Estimated by a model fitted to DFT

Calculations on Pm-3m VTc(110) on Pbcn Mo2C(010) with ML-estimated r2SCAN+rVV10 yield a work of separation of 5.05 J/m².
With ML-estimated r2SCAN+rVV10, we obtain for cubic HfRu(110)/monoclinic Cu₂GeS₃(010) (remark: this method failed a lab check: work of separation) a work of separation of 2.8 J/m².
With ML-estimated r2SCAN+rVV10, we obtain for δ-Ni₂Si(001)/hexagonal SrAg₅(101̄0) a work of separation of 2.26 J/m².
With ML-estimated r2SCAN+rVV10, we obtain for tetragonal LaCuOSe(100)/cubic CdSe(110) a work of separation of 0.56 J/m².
Calculations on Cmc21 MoP2(010) on Pm-3m CuAu3(111) with ML-estimated r2SCAN+rVV10 yield a work of separation of 1.74 J/m².
With ML-estimated r2SCAN+rVV10, we obtain for Pm-3m Pd3Sn(100) on F-43m GaP(110) (remark: this method failed a lab check: work of separation) a work of separation of 2.49 J/m².
Calculations on cubic ScAl₃(110)/cubic V₃Sb(110) with ML-estimated r2SCAN+rVV10 yield a work of separation of 4.58 J/m².
Calculations on orthorhombic AuSn₄(001)/hexagonal K₃As(0001) with ML-estimated r2SCAN+rVV10 (remark: this method failed a lab check: work of separation) yield a work of separation of 0.93 J/m².
With ML-estimated r2SCAN+rVV10, we obtain for CsCl-type NdCd(100)/B2 PrMg(100) a work of separation of 2.48 J/m².
Calculations on 4H SiC(0001)A/hexagonal AlN(0001)A with ML-estimated r2SCAN+rVV10 yield a work of separation of 4.72 J/m².
Calculations on Fm-3m Co2MnGa(110) on Pm-3m ScPt3(111) with ML-estimated r2SCAN+rVV10 yield a work of separation of 4.01 J/m².
With ML-estimated r2SCAN+rVV10, we obtain for P63/mmc Co(0001) on Fm-3m KI(110) (remark: this method failed a lab check: work of separation) a work of separation of 0.54 J/m².
With ML-estimated r2SCAN+rVV10, we obtain for marcasite-type NiSb₂(010)/cubic TaIr₃(100) a work of separation of 3.17 J/m².
With ML-estimated r2SCAN+rVV10, we obtain for Pm-3m NdCd(100) on P-3m1 Ta2C(10-10) a work of separation of 3.83 J/m².
Calculations on monoclinic TaAs₂(201̄)/trigonal Sc₂C(0001) with ML-estimated r2SCAN+rVV10 yield a work of separation of 3.42 J/m².
With ML-estimated r2SCAN+rVV10, we obtain for Pmn21 Cu2ZnSiS4(010) on R-3m KTbS2(0001) a work of separation of 0.22 J/m².
Calculations on tetragonal WSi₂(110)/hexagonal ZnS(0001)A [4H polytype] with ML-estimated r2SCAN+rVV10 (remark: this method failed a lab check: work of separation) yield a work of separation of 1.43 J/m².
With ML-estimated r2SCAN+rVV10, we obtain for cubic CoSi(100)/rutile IrO₂(110) a work of separation of 2.74 J/m².
With ML-estimated r2SCAN+rVV10, we obtain for P-62m Pd2Si(11-21) on P63/mmc Tc(0001) a work of separation of 4.11 J/m².
With ML-estimated r2SCAN+rVV10, we obtain for cubic ScPt(110)/marcasite-type CuSe₂(101) a work of separation of 2.41 J/m².
With ML-estimated r2SCAN+rVV10, we obtain for rhombohedral PdCoO₂(0001)/cubic NaBr(110) (remark: this method failed a lab check: work of separation) a work of separation of 1.1 J/m².
Calculations on cubic LaPd₃(111)/cubic SrTl(110) with ML-estimated r2SCAN+rVV10 yield a work of separation of 1.71 J/m².
With ML-estimated r2SCAN+rVV10, we obtain for zircon-type TaBO₄(110)/M-LiTa₃O₈(010) a work of separation of 0.93 J/m².
Calculations on L12 VIr₃(110)/cubic LaNi₂(100) with ML-estimated r2SCAN+rVV10 yield a work of separation of 4.09 J/m².
Calculations on rhombohedral Ni₃S₂(101̄1)/cubic SrHg(110) with ML-estimated r2SCAN+rVV10 yield a work of separation of 1.63 J/m².
Calculations on V(110) on ThO2(110) (fluorite structure) with ML-estimated r2SCAN+rVV10 (remark: this method failed a lab check: a work of adhesion's change between two substrates) yield a work of separation of 1.69 J/m².
Calculations on Heusler Co₂FeGa(100)/cubic Mg₃NF₃(100) with ML-estimated r2SCAN+rVV10 (remark: this method failed a lab check: work of separation) yield a work of separation of 2.24 J/m².
Calculations on orthorhombic CaTiO₃(100)/orthorhombic LaCrO₃(100) with ML-estimated r2SCAN+rVV10 yield a work of separation of 3.03 J/m².
Calculations on Cmcm TiSi2(021) on Fd-3m LaPt2(110) with ML-estimated r2SCAN+rVV10 yield a work of separation of 3.25 J/m².
Calculations on Ni(001)/SrMoO₄(112) with ML-estimated r2SCAN+rVV10 (remark: this method failed a lab check: a work of adhesion's change between two substrates) yield a work of separation of 1.11 J/m².
With ML-estimated r2SCAN+rVV10, we obtain for tetragonal CdSnP₂(100)/cubic PtP₂(100) a work of separation of 1.42 J/m².
Calculations on hexagonal Ti(0001)/hexagonal Sr(0001) with ML-estimated r2SCAN+rVV10 yield a work of separation of 1.92 J/m².